Neural-network predictions for real and hypothetical materials (not calculations).

* Se dissolved in Co at 900 K: ML-r2SCAN segregation free energy at grain boundaries (ΔF_seg) -0.76 eV
* Se0.39Ge0.34Sb0.15Te0.12 glass: ML-r2SCAN with HSE06's shift (remark: a learned potential made the glass; this method failed a lab check) estimated Tauc gap energy E_T 0.74 eV